Estimated by a model fitted to DFT

Within ML-predicted HSE06, the N_O substitutional defect paired with As occupying one O site at nearest-neighbour distance in rock-salt MgO is found to have a Fermi-level-dependent binding energy at the conduction band's bottom of -0.29 eV.
Within ML-HSE06, the first-neighbour pair formed by C at a site normally held by Ga and In at a site normally held by Ga in zinc-blende GaAs is found to have a binding energy for C_Ga(-1) + In_Ga(0) → C_Ga–In_Ga(-1) of 0.2 eV.
The +1 state of interstitial B atoms in HfZrO4 (ordered ferroelectric) was studied in ML-HSE06, where its diffusion barrier equals 1.3 eV.
Within estimated HSE06, As on Si's site next to interstitial Li in diamond cubic Si (Fd-3m) (remark: shallow levels aren't counted) is found to have a transition level above valence band (+2/0) of 0.89 eV.
Ga on the Zn sublattice paired with the Na_i defect at nearest-neighbour distance in wurtzite ZnO (P63mc) was studied in ML-predicted HSE06, where its pair binding energy (Ga_Zn(+1) + Na_i(+1) → Ga_Zn–Na_i(+2)) equals -0.53 eV.
Ga replacing an O atom beside a Ba atom occupying a Ga site in β-Ga2O3 was studied in estimated HSE06, where its binding energy for Ba_Ga(-1) + Ga_O(+1) → Ba_Ga–Ga_O(0) equals 1.38 eV.
Within ML-predicted HSE06, a complex of a Mg_B substitution and a missing N atom in bulk hexagonal BN is found to have a pair binding energy (Mg_B(-1) + v_N(0) → Mg_B–v_N(-1)) of 3.5 eV.
An extra Cu atom between lattice sites as a nearest neighbour of Fe occupying one Zr site in monoclinic ZrO2 was studied in ML-predicted HSE06, where its Fermi-level-dependent binding energy at mid-gap equals 0.87 eV.
Within ML-HSE06, the nearest-neighbour configuration of one Be atom in place of a host Al atom and the O_i defect in α-Al2O3 is found to have a binding energy for all-neutral constituents of 1.6 eV.
Within ML-estimated HSE06, substitutional Ag on the Si sublattice paired with a Ge atom occupying a Si site in alpha-quartz SiO2 (P3221) is found to have a neutral binding energy of 0.28 eV.
An extra Be atom between lattice sites next to interstitial Na in monoclinic HfO2 was studied in estimated HSE06, where its neutral binding energy equals 0.48 eV.
Within ML-HSE06, Al replacing a Ge atom paired with Zn at a Ge site in diamond-cubic Ge (remark: shallow levels aren't counted) is found to have a transition level below conduction band (-1/-2) of 0.47 eV.
Within ML-predicted r2SCAN, interstitial Ta atoms in charge state +2 in ZnSe (F-43m) (zinc-blende) is found to have an energy barrier for diffusion (excluding formation) of 1.31 eV.
A Be interstitial beside a Sb atom occupying a Ga site in InGaZnO4 (P2/m) (an ordered alloy) was studied in ML-HSE06, where its binding energy in the neutral charge state equals -0.68 eV.
Na on Si's site next to a vacancy of C in 3C-SiC (F-43m) was studied in estimated HSE06, where its fixed-charge binding energy for Na_Si(-2) + v_C(+2) → Na_Si–v_C(0) equals 4.44 eV.
Within surrogate r2SCAN, the interstitial Mn atom carrying total charge +3 in GaP (F-43m) (zinc-blende) is found to have an energy barrier for diffusion (excluding formation) of 1.05 eV.